Surrogate-model predictions for materials that may not exist:

With ML-r²SCAN+rVV10 shifted to the HSE06 gap, we obtain for GeSb2Se6 (P1) a direct absorption at 589 nm of 6.1 per μm.

Calculations on C14H14Br2Na2O5 (Pc) with ML-r²SCAN+rVV10 shifted to the HSE06 gap yield a direct absorption at 589 nm of 0.0 per μm.

With ML-r²SCAN+rVV10 shifted to the HSE06 gap, we obtain for C6H7As3O (C2/c) a direct absorption at 589 nm of 0.0 per μm.

With ML-r²SCAN+U shifted to the HSE06 gap, we obtain for CuZnVO4 (C2221) a direct absorption at 589 nm of 0.0 per μm.

With ML-r²SCAN shifted to the HSE06 gap, we obtain for Ca6Cl5O6F10 (P2/c) a direct absorption at 589 nm of 0.6 per μm.

Calculations on LiBa2ReO6 (Fm-3m) with ML-r²SCAN shifted to the HSE06 gap yield a direct absorption at 589 nm of 0.0 per μm.

Calculations on RbCeSnBr6 (P312) with ML-r²SCAN+rVV10 shifted to the HSE06 gap yield a direct absorption at 589 nm of 0.0 per μm.

With ML-r²SCAN+U shifted to the HSE06 gap, we obtain for Cr3Ti4(AsO4)6 (P-1) a direct absorption at 589 nm of 0.0 per μm.

Calculations on C8H16N4S2 (P-1) with ML-r²SCAN+rVV10 shifted to the HSE06 gap yield a direct absorption at 589 nm of 0.0 per μm.

With ML-r²SCAN shifted to the HSE06 gap, we obtain for FrIF4 (Fdd2) a direct absorption at 589 nm of 0.0 per μm.

With ML-r²SCAN+U shifted to the HSE06 gap, we obtain for Sn2TiVO6 (I4mm) a direct absorption at 589 nm of 0.0 per μm.

With ML-r²SCAN+rVV10 shifted to the HSE06 gap, we obtain for C4H8N2O3 (P2_1/c) a direct absorption at 589 nm of 0.0 per μm.

With ML-r²SCAN+rVV10 shifted to the HSE06 gap, we obtain for Pt2SeO3 (C2/m) a direct absorption at 589 nm of 0.2 per μm.

With ML-r²SCAN+rVV10 shifted to the HSE06 gap, we obtain for K2BeSbH (P21/m) a direct absorption at 589 nm of 0.0 per μm.

With ML-r²SCAN+rVV10 shifted to the HSE06 gap, we obtain for Ca3In2As2P2 (P4_2/mnm) a direct absorption at 589 nm of 5.5 per μm.

Calculations on TiSnF6 (Pccm) with ML-r²SCAN shifted to the HSE06 gap yield a direct absorption at 589 nm of 0.0 per μm.

With ML-r²SCAN+rVV10 shifted to the HSE06 gap, we obtain for Ba8CdPbS10 (Pmm2) a direct absorption at 589 nm of 0.0 per μm.

With ML-r²SCAN shifted to the HSE06 gap, we obtain for Li4IrTcO6 (C2) a direct absorption at 589 nm of 3.3 per μm.

Calculations on K2ZrMn2Br6F6 (Amm2) with ML-r²SCAN+U+rVV10 shifted to the HSE06 gap yield a direct absorption at 589 nm of 1.4 per μm.

With ML-r²SCAN+rVV10 shifted to the HSE06 gap, we obtain for Sb12H9Cl2AgB3S (Cc) a direct absorption at 589 nm of 13.0 per μm.

Calculations on RbGdGa6GeTe14 (P4/nbm) with ML-r²SCAN+rVV10 shifted to the HSE06 gap yield a direct absorption at 589 nm of 13.0 per μm.

Calculations on Tl2CdCl3F (P-1) with ML-r²SCAN shifted to the HSE06 gap with spin–orbit coupling yield a direct absorption at 589 nm of 0.0 per μm.

With ML-r²SCAN+U shifted to the HSE06 gap, we obtain for Ca2PTaO6 (P2_1/m) a direct absorption at 589 nm of 0.0 per μm.

With ML-r²SCAN+rVV10 shifted to the HSE06 gap, we obtain for BaUHfS6 (P-31c) a direct absorption at 589 nm of 0.1 per μm.

Calculations on SrNi2ZnF8 (P-1) with ML-r²SCAN shifted to the HSE06 gap yield a direct absorption at 589 nm of 0.0 per μm.

With ML-r²SCAN+rVV10 shifted to the HSE06 gap, we obtain for Tl2InBr3 (R-3c) a direct absorption at 589 nm of 0.3 per μm.

With ML-r²SCAN shifted to the HSE06 gap, we obtain for La4Si4O13 (P2_1) a direct absorption at 589 nm of 0.0 per μm.

Calculations on C26H34Cl4NOPPd (P1) with ML-r²SCAN+rVV10 shifted to the HSE06 gap yield a direct absorption at 589 nm of 0.0 per μm.

With ML-r²SCAN+rVV10 shifted to the HSE06 gap, we obtain for Ca4SbNSe (Cmcm) a direct absorption at 589 nm of 2.1 per μm.

Calculations on RbBaPaO4 (I4mm) with ML-r²SCAN shifted to the HSE06 gap yield a direct absorption at 589 nm of 0.0 per μm.

With ML-r²SCAN+rVV10 shifted to the HSE06 gap, we obtain for Tl5At3Br2 (C2/m) a direct absorption at 589 nm of 0.1 per μm.

With ML-r²SCAN shifted to the HSE06 gap, we obtain for KLiV2O6 (C2/c) a direct absorption at 589 nm of 0.0 per μm.